A fitted model's guesses for materials that may not exist (not first-principles results).

[ML-r²SCAN+rVV10 with HSE06 band edges] 1L-BiOCl/TaSe2 interface (remark: this method failed a lab check): electron barrier height = 0.93 eV
[ML-r²SCAN+rVV10] rhombohedral SrNiF6(11-20)/CaFe2O4-type SrY2O4(001) (remark: this method failed a lab check): work of interfacial separation = 1.25 J m⁻²
[ML-r2SCAN] Rb2SnGe3O9 (P63/m, No. 176), pair of Ge_Sn and Sn_Ge antisite defects, charge: 0: energy required to interchange two atoms on nearby lattice sites = 0.82 eV
[ML-r2SCAN] Zn3MoN4 (zinc molybdenum nitride) (P63mc, No. 186), (10-10) surface plane: ionization energy = 5.51 eV
[ML-r²SCAN+rVV10 with HSE06 band edges] 1L-GaTe/Cd(10-10) interface (remark: this method failed a lab check): electron barrier height = 0.53 eV
[ML-r2SCAN] Hf3Sc2Al2In3Co6 (Pmm2, No. 25), (012) surface plane: surface energy σ = 1.83 J m⁻²
[ML-r²SCAN+rVV10 with HSE06 band edges] baddeleyite-type HfO2(−111) covered by Fe(110): electron barrier height = 1.89 eV
[ML-r²SCAN with HSE06 band edges] Ca2(Se2O5)(SeO3) (P-1, No. 2), Li substituting for Ca (Li(Ca)) (remark: further charges may be stable): (0/1-) CTL above the VBM = 1.49 eV
[ML-r²SCAN+rVV10 with HSE06 band edges] I41/amd WB(001) on C2/c Y2GeO5(20-1) (remark: this method failed a lab check): electron barrier height = 1.96 eV
[ML-r2SCAN] La-Pd-Zn compound La6PdZn (P4/mmm, No. 123): G = 15.8 GPa
[ML-r²SCAN+rVV10 with HSE06 band edges] 1L-GaS/graphite interface (remark: this method failed a lab check): electron barrier height = 0.99 eV
[ML-r²SCAN+rVV10] potassium silicon germanium oxide glass (Si/(K+Si+Ge) = 0.35, Ge/(K+Si+Ge) = 0.29) (remark: a learned potential made the glass): volumetric mass density = 2.85 g/cm³
[ML-r²SCAN with hybrid band edges] amorphous Sr0.8Ge0.2O1.2 on SiGe (remark: a learned potential made the glass; this method failed a lab check): CBO (Sr0.8Ge0.2O1.2 relative to SiGe) = 1.37 eV
[ML-r2SCAN] Ba-Cu-Ga compound BaCu3Ga (Cmcm, No. 63): estimated bandgap energy = 0.00 eV
[ML-r²SCAN+U+rVV10] Rb4Na2ReMoCl12 (P-1): electron effective mass = 7.7 m_0
[ML-r²SCAN with HSE06 band edges] CoSn2 on O-terminated diamond(001) (remark: this method failed a lab check): electron barrier height = 3.24 eV